Surrogate-model predictions

Within ML-predicted HSE06, Na on Hf's site next to P on Hf's site in monoclinic HfO2 (remark: shallow levels aren't counted) is found to have a thermodynamic 0/-2 level above the valence band of 1.58 eV.
Within ML-HSE06, the nearest-neighbour pair of one C atom in an interstitial position and the As_N substitutional defect in wurtzite GaN (remark: shallow levels aren't counted) is found to have a ε(+2/+1) referenced to the valence band edge of 1.46 eV.